These calculated values have been blurred a little, so none is exact

According to approximate hybrid DFT (HSE06), C on O's site next to Ti on Hf's site in HfO2 (space group Pca21) has a binding energy of the complex (energy cost of separating the pair) for C(O)²⁻ + Ti(Hf)⁻ ⇌ (C(O)-Ti(Hf))³⁻ of -0.32 eV.

According to approximate hybrid DFT (HSE06), a zinc divacancy (Va(Zn)–Va(Zn)) in InGaZnO₄ (space group P2/m) (ordered alloy structure) (remark: v_Zn–v_Zn(-4) may not be converged; v_Zn–v_Zn can rearrange into a lower defect) has a binding energy of the complex (energy cost of separating the pair) for Va(Zn)²⁻ + Va(Zn)²⁻ ⇌ (Va(Zn)-Va(Zn))⁴⁻ of -1.35 eV.

According to approximate hybrid DFT (HSE06), Si on C's site next to a vacancy of C in C (space group Fd-3m) has a binding energy of the complex (energy cost of separating the pair) for Si(C)⁰ + Va(C)⁰ ⇌ (Si(C)-Va(C))⁰ of 4.91 eV.

According to approximate hybrid DFT (HSE06), the Al-Mo pair (Al(In)–Mo(In)) in c-In₂O₃ has a binding energy of the complex (energy cost of separating the pair) for Fermi level at the host's own trapped hole's level of -0.04 eV.

At the approximate hybrid DFT (HSE06) level, Sb on Ge's site next to a vacancy of Ge in rutile GeO2 (space group P42/mnm) shows a transition level ε(2−/3−) measured from the VBM of 2.05 eV.

At the approximate hybrid DFT (HSE06) level, the Cd-H pair (Cd(In)–Hᵢ) in InP shows a binding energy of the complex (energy cost of separating the pair) for p-type limit, E_F = E_v of 0.71 eV.

According to approximate hybrid DFT (HSE06), the Si-Ti pair (Si(Al)–Ti(Al)) in α-Al₂O₃ (space group R3̄c) (remark: some electrons of Si_Al(-3) may be the host's own) has a binding energy of the complex (energy cost of separating the pair) for Si(Al)³⁻ + Ti(Al)⁻ ⇌ (Si(Al)-Ti(Al))⁴⁻ of -0.47 eV.

At the approximate hybrid DFT (HSE06) level, the La-Mg pair (La(Hf)–Mg(Hf)) in ordered Hf₀.₅Zr₀.₅O₂ (space group Pc) (ordered alloy structure) shows a binding energy of the complex (energy cost of separating the pair) for La(Hf)⁻ + Mg(Hf)²⁻ ⇌ (La(Hf)-Mg(Hf))³⁻ of -0.01 eV.